Surrogate-model predictions

cubic Y2O3 (space group Ia-3), fluorine on the oxygen site next to a Be_i interstitial by surrogate HSE06 → binding energy (positive if they attract) (between neutral defects) 0.3 eV
α-quartz SiO2, nearest-neighbour pair of one Ga atom in place of a host O atom and the Re_Si substitutional defect by ML-estimated HSE06 → binding energy (positive if they attract) (Fermi level at the valence band's top) -2.24 eV
HfZrO4 (space group Pc), complex of In substituting for Hf and a Ta_Hf substitution, an ordered alloy by surrogate HSE06 → binding energy of the complex formed via In_Hf(-1) + Ta_Hf(0) → In_Hf–Ta_Hf(-1) 0.05 eV
BN (space group F-43m, No. 216), interstitial vanadium adjacent to lanthanum replacing boron by ML-estimated DFT-HSE06 → binding energy E_b for Fermi energy at mid-gap (> 0 is attractive) 0.95 eV
zinc-blende GaAs, nearest-neighbor pair of chlorine in place of one arsenic atom and substitutional beryllium on the gallium sublattice by ML-HSE06 → binding energy for E_F pinned at the conduction band's bottom 0.49 eV
beta-Si3N4, nearest-neighbor pair of Ge substituting for Si and Ba in place of one Si atom by estimated HSE06 → neutral complex dissociation energy 0.34 eV
germanium, Cl_Ge-K_i pair by ML-estimated HSE06 → binding energy in the neutral charge state 1.12 eV
ZrSiO4 (space group I41/amd), one P atom in place of a host Si atom next to the Na-on-Zr substitution by ML-HSE06 → binding energy of the -2 complex 1.23 eV
2H-MoS2, F substituting for S immediately neighbouring Si at a site normally held by Mo by ML-predicted HSE06 → binding energy (positive if they attract) (between neutral defects) 1.41 eV
monoclinic HfO2, 1NN complex of the K interstitial with the W_Hf substitutional defect by estimated HSE06 → binding energy (positive if they attract) (W_Hf(-1) + K_i(+1) → W_Hf–K_i(0)) 0.58 eV
bixbyite In2O3 (space group Ia-3), Fe atom occupying an In site paired with a vacant O site by surrogate HSE06 → binding energy for E_F pinned at mid-gap 0.23 eV
2H-WS2 (space group P63/mmc), nearest-neighbour pair of Hf substituting for W and the Sb-on-W substitution by ML-HSE06 → fixed-charge binding energy for Hf_W(-1) + Sb_W(-1) → Hf_W–Sb_W(-2) -0.39 eV
HfSiO4 (space group I41/amd), B_Hf substitution next to substitutional selenium on the oxygen sublattice by ML-HSE06 → binding energy (positive if they attract) (B_Hf(-1) + Se_O(0) → B_Hf–Se_O(-1)) 1.88 eV
β-Ga2O3, single As atom replacing Ga adjacent to substitutional Ge on the Ga site by ML-HSE06 → binding energy for all-neutral constituents 0.04 eV
corundum (Al2O3), Sn at an Al site paired with Sn replacing an Al atom by estimated HSE06 → binding energy for E_F pinned at mid-gap -0.47 eV
zinc-blende GaP, substitutional C on the Ga site directly beside In on the Ga sublattice by ML-estimated HSE06 → binding energy with pair and constituents neutral 0.23 eV
4H-SiC (space group P63mc), N_Si-Sn_Si complex by ML-predicted HSE06 → binding energy with the Fermi level at mid-gap 0.28 eV
In0.5Ga0.5As, with In and Ga in alternate (001) planes (the real alloy is mostly random), Mg replacing a Ga atom paired with W on the In site by estimated HSE06 → binding energy of the +1 complex 0.53 eV
silicon, nearest-neighbor pair of a Cu_i interstitial and As in place of one Si atom by estimated HSE06 → equilibrium binding energy at the valence band's top -0.42 eV
wurtzite GaN (space group P63mc), interstitial Ga and an interstitial Ga atom side by side by ML-HSE06 → binding energy at E_F = the valence band's top -4.11 eV
cubic diamond (C), first-neighbour pair formed by H at an interstitial site and an extra Li atom between lattice sites by ML-estimated HSE06 → binding energy of the pair in charge state +2 -0.36 eV
wurtzite ZnO, B on Zn's site next to Cu on Zn's site by ML-estimated HSE06 → Fermi-level-dependent binding energy at mid-gap 0.23 eV
monoclinic ZrO2 (space group P21/c), C-on-Zr substitution directly beside Y occupying one Zr site by ML-estimated HSE06 → binding energy for C_Zr(0) + Y_Zr(-1) → C_Zr–Y_Zr(-1) 0.55 eV
anatase TiO2 (space group I41/amd), O vacancy and As substituting for O on neighbouring sites by ML-HSE06 → binding energy of the +7 complex -0.22 eV
zinc-blende ZnS, Ba on the Zn site next to substitutional Na on the Zn sublattice by ML-HSE06 → binding energy (positive if they attract) (Ba_Zn(0) + Na_Zn(-1) → Ba_Zn–Na_Zn(-1)) 0.06 eV
hexagonal La2O3, interstitial Cl next to interstitial O by estimated HSE06 → binding energy, neutral complex from neutral partners 0.4 eV
wurtzite AlN, one Li atom in an interstitial position adjacent to an extra Li atom between lattice sites by ML-predicted HSE06 → binding energy (positive if they attract) (Li_i(+1) + Li_i(+1) → Li_i–Li_i(+2)) -0.38 eV
rhombohedral LaAlO3, nearest-neighbor pair of N substituting for O and Be substituting for La by ML-estimated HSE06 → binding energy (Fermi level at the valence band's top) 1.99 eV
SiGe, ordered as zinc blende (the real alloy is random), Ga_Ge-O_Si complex by ML-HSE06 → complex binding energy for total charge 0 0.97 eV
rock-salt MgO, complex of one Cd atom in place of a host Mg atom and a single Cu interstitial at nearest-neighbour separation by surrogate HSE06 → binding energy (positive if they attract) (Cd_Mg(+1) + Cu_i(+2) → Cd_Mg–Cu_i(+3)) -0.48 eV
rutile SnO2, In_Sn-W_Sn complex by ML-HSE06 → pair binding energy (In_Sn(-1) + W_Sn(+2) → In_Sn–W_Sn(+1)) 1.11 eV
zinc-blende GaSb, N on Sb's site next to Zn on Ga's site by surrogate HSE06 → binding energy of the neutral pair 0.26 eV